Approximate values from a learned model (not calculations).

an ML model of the study of adsorption in HSE06 (starting from r2SCAN's structures) gives the (10-12) surface of WRe3 in P63/mmc a hybrid-DFT (HSE06) adsorption energy for *N of -1.92 eV.
ML-r2SCAN predicts that the (112) surface of CsSe4 in Pbcm has a ΔE_CO* (r2SCAN) of -0.19 eV.
ML-RPBE predicts that a (114)-oriented FeAg7 surface in I4/mmm has a RPBE ΔE_ads(*H) of -0.04 eV.
an ML model of the study of adsorption in HSE06+D4 (starting from r2SCAN+rVV10's structures) predicts that a (114)-oriented W2Si surface in I4/mcm has an adsorption energy of sulfur from HSE06 with the D4 dispersion correction of -3.08 eV.
an ML model of the study of adsorption in HSE06 (starting from r2SCAN+rVV10's structures) predicts that the (010) surface of TiIr2O6 in Cmmm has a CO adsorption energy (HSE06) of -1.03 eV.
ML-RPBE predicts that a (010)-oriented V2W2Mo5 surface in P-1 has a RPBE ΔE_ads(*H) of -0.75 eV.
ML-r2SCAN predicts that the (100) surface of Al2GaO4 in Fd-3m has an energy of sulfur adsorption with the regularized-restored SCAN (r²SCAN) functional of -0.88 eV.
an ML model of the study of adsorption in HSE06 (starting from r2SCAN's structures) gives a (11-20)-oriented MgAl2O4 surface in P6_3 a hybrid-DFT (HSE06) adsorption energy for *F of -0.22 eV.
an ML model of the study of adsorption in HSE06+D4 (starting from r2SCAN's structures) gives the (10-17) surface of GaSnSi in R-3m an adsorption energy of hydrogen from HSE06 with the D4 dispersion correction of -0.40 eV.
ML-r2SCAN predicts that a (111)-oriented O3Mg surface in Pm-3m has a ΔE_NH2* (r2SCAN) of -0.17 eV.
ML-r2SCAN predicts that a (10-14)-oriented YNbC2 surface in R-3m has an energy of oxygen adsorption with the regularized-restored SCAN (r²SCAN) functional of -0.82 eV.
an ML model of the study of adsorption in HSE06+D4 (starting from r2SCAN's structures) predicts that a (130)-oriented Y2InAs surface in Cmcm has an adsorption energy of oxygen from HSE06 with the D4 dispersion correction of -2.13 eV.